## GeFe2O6 in P2_1/c, point defect C_{O}
ML-DD-RSH-CAM results
remark: further charges may be stable
transition level above valence band (0/-1): 2.1 eV

## IrTa4C2 in Cmcm
ML-r2SCAN results
plasma frequency: 3.5 eV

## Tl4NaBr5 in Immm
ML-HSE06 results
estimated band gap: 3.0 eV

## CaNi2TeO6 in C2/m
ML-r2SCAN results
static permittivity: 10

## InGd3O6 in Cmc2_1
ML-r2SCAN+U results
hole mass: 3.1 m_e

## Al2Ni9Sc in P4/mmm
ML-r2SCAN results
estimated band gap: 0.0 eV

## PtBa2Si3 in P-62m, (10-10) surface plane
ML-r2SCAN+rVV10 results
work function: 2.2 eV

## amorphous Sb59Ta33Al8 oxynitride with 33% N
ML-r2SCAN results
remark: a learned potential made the glass
formation energy: -1.7 eV/atom

## amorphous In51Ga29Sn20 oxide
ML-r2SCAN+rVV10 results
remark: a learned potential made the glass
density: 6.4 g/cm³

## TlAlBeF6 in Pnma
ML-r2SCAN results
bulk modulus: 49 GPa

## Fe4KSi3O12 in P-1
ML-r2SCAN+U results
mean electron mass: 23 m_e

## Y4N3P in Cmmm
ML-r2SCAN+rVV10 results
shear modulus: 105 GPa

## tetragonal NiF2(100) deposited on tetragonal SrS2(112), coincidence cell 2
ML-r2SCAN+rVV10 results
remark: this method failed a lab check
work of separation: 1.2 J/m²

## InRh2CoSc4 in R-3m
ML-r2SCAN results
remark: without LO-TO splitting
top optical phonon: 265 cm-1

## tungsten (W) in Im-3m, dilute-limit Ir incorporation
ML-r2SCAN results
heat of solution from its element: 0.7 eV

## GaP0.8125As0.1875/Ga0.625Al0.375As interface (substrate: AlAs0.8125Sb0.1875(001))
ML-HSE06 + spin-orbit coupling results
remark: this method failed a lab check
electron barrier from the first layer into the second: 0.2 eV

## Ge(001)–ScPt interface
ML-r2SCAN results
interface energy: 0.5 J/m²

## Cu3Ga on amorphous HfO2 with 4.5 O/nm² between them
ML-r2SCAN results
remark: a learned potential made the glass; this method failed a lab check
effective work function: 4.9 eV

## HfLiRbSb3 in P2_1/m
ML-HSE06 results
estimated band gap: 0.0 eV

## C15H17AuBrN5 in P-1
ML-r2SCAN+rVV10 and PBEsol+U results
electronic permittivity: 3.2

## a-La24.6Si16.4O37.1N21.8
ML-r2SCAN results
remark: a learned potential made the glass
estimated gap with tail states: 2.9 eV

## InBr2Cl in Pnnm
ML-r2SCAN results
electronic permittivity by r2SCAN: 3.6

## CuV4Li2S8 in Cm
ML-PBEsol + spin-orbit coupling results
phonon-limited resistivity at 300 K: 177 μΩ cm

## Sn3Ti9Zr2O28 in Pm-3
ML-r2SCAN+U results
remark: without LO-TO splitting
top optical phonon: 813 cm-1

## N16H6O10Ti2 in I4_122
ML-HSE06 results
estimated band gap: 3.3 eV

## a-In30.3Ca11.3Mg7.3O25N26
ML-r2SCAN results
remark: a learned potential made the glass
static dielectric constant: 17

## cubic ScAs(100) deposited on fcc Au(100), coincidence cell 2
ML-r2SCAN+rVV10 results
remark: this method failed a lab check
work of separation: 1.7 J/m²

## nickel metaphosphate (NiP2O6) in C2/c, (11-1) surface plane
ML-r2SCAN results
ionization energy: 8.0 eV

## Sr2IBrF2 in P4mm, (110) surface plane, from the bulk band edges
ML-HSE06 results
ionization energy: 6.8 eV

## Ir4Fe3Cr in I4/mmm, point defect V_{Ir}^{×}, Ir-rich
ML-r2SCAN results
defect formation energy: 2.2 eV

## Ni2HfSi2 in P4/nmm, (112) surface plane
ML-PBEsol results
surface energy: 2.0 J/m2

## V2DyK3O8 in P-3m1, (10-10) surface plane
ML-r2SCAN results
surface energy: 0.5 J/m2